Estimated by a model fitted to DFT

α-Al2O3, nearest-neighbor pair of Ge substituting for Al and Cl replacing an O atom by estimated HSE06 -> fixed-charge binding energy (q = -2) 2.17 eV
monoclinic HfO2 [P21/c], K atom at an interstitial site beside Y substituting for Hf by estimated HSE06 -> neutral binding energy 5.44 eV
diamond cubic silicon [Fd-3m, #227], vanadium at an interstitial site adjacent to fluorine at an interstitial site by ML-predicted HSE06 -> binding energy (positive if they attract) (F_i(-1) + vanadium_i(+1) → F_i–vanadium_i(0)) 1.31 eV
monoclinic ZrO2, substitutional Sn on the Zr sublattice paired with Ti substituting for Zr by estimated HSE06 -> stabilization energy of the pair in Sn_Zr(+1) + Ti_Zr(+1) → Sn_Zr–Ti_Zr(+2) 0.03 eV
bixbyite In2O3, complex of copper substituting for indium and scandium on the indium site by ML-HSE06 -> binding energy (attraction positive) for Cu_In(-2) + Sc_In(0) → Cu_In–Sc_In(-2) 0.03 eV
w-AlN, Cd_Al-Li_i pair by estimated HSE06 -> energy lowering upon pairing, Cd_Al(0) + Li_i(+1) → Cd_Al–Li_i(+1) 0.28 eV
β-Si3N4, Zn_Si substitution next to substitutional Zr on the Si sublattice by ML-predicted HSE06 -> binding energy (positive if they attract) (between neutral defects) 0.41 eV
wurtzite GaN, extra K atom between lattice sites adjacent to Ca at a site normally held by Ga by surrogate HSE06 -> charge-conserving binding energy for Ca_Ga(0) + K_i(+1) → Ca_Ga–K_i(+1) 0.36 eV
β-Ga2O3, Mn_Ga-Mn_Ga complex by ML-HSE06 -> association energy for Mn_Ga(0) + Mn_Ga(0) → Mn_Ga–Mn_Ga(0) 0.33 eV
tetragonal SrTiO3 [I4/mcm], Ga_Sr substitution next to oxygen on the strontium site by ML-predicted HSE06 -> pair binding energy (Ga_Sr(+1) + O_Sr(+2) + h⁺ → Ga_Sr–O_Sr(+4)) 0.37 eV
B1 MgO, 1NN complex of one Cl atom in place of a host O atom with the Ge-on-Mg substitution by estimated HSE06 -> binding energy (positive if they attract) (Fermi level at mid-gap) -0.72 eV
rutile GeO2, Ba_Ge-V_O complex by estimated HSE06 -> binding energy (positive if they attract) (Ba_Ge(-2) + v_O(+2) → Ba_Ge–v_O(0)) 3.36 eV
4H-SiC [P63mc], Zn atom occupying a C site next to a C_i interstitial by ML-estimated HSE06 -> pair binding energy at total charge -1 2.19 eV
α-quartz SiO2, Te occupying one O site immediately neighbouring Mg at a site normally held by Si by ML-estimated HSE06 -> stabilization energy of the pair in Mg_Si(+1) + Te_O(+1) → Mg_Si–Te_O(+2) 6.44 eV
InGaZnO4 [P2/m], nearest-neighbor pair of Sn at a Ga site and a Ge atom occupying a Zn site, an ordered alloy by ML-HSE06 -> binding energy (positive if they attract) (Fermi level at the conduction band's bottom) -0.65 eV
rutile SnO2, Ca_Sn-S_O pair by estimated HSE06 -> binding energy of the complex formed via Ca_Sn(0) + S_O(+4) → Ca_Sn–S_O(+4) 4.8 eV